These calculated values have been blurred a little, so none is exact

Within approximate HSE06, Ti on Hf's site next to interstitial O in HfO2 (Pca21) is found to have a CBM-referenced depth of ε(-3/-4) of 0.2 eV.

Within approximate HSE06, the 1NN complex of the V_O defect with substitutional Ti on the Zr site in monoclinic ZrO2 (P21/c) is found to have a depth of the +3/+2 level below the CBM of 4.99 eV.

Within approximate HSE06, a vacant Se site paired with interstitial H in 2H-WSe2 (P63/mmc) is found to have a E_C − ε(+1/0) of 0.99 eV.

A complex of C in place of one Si atom and Mg substituting for Si in α-quartz SiO2 was studied in approximate HSE06 (remark: C_Si–Mg_Si(+2) can rearrange into a lower defect; the host may rearrange around C_Si–Mg_Si(+2); the host may rearrange around C_Si–Mg_Si(+1); C_Si–Mg_Si can rearrange into a lower defect), where its E_C − ε(+2/+1) equals 7.61 eV.

A nearest-neighbor pair of nitrogen at an oxygen site and substitutional fluorine on the oxygen sublattice in rutile GeO2 was studied in approximate HSE06 (remark: F_O–N_O(+6) may not be converged; F_O–N_O(+4) may not be converged; the host may rearrange around F_O–N_O(+6)), where its depth of the +6/+4 level below the CBM equals 3.07 eV.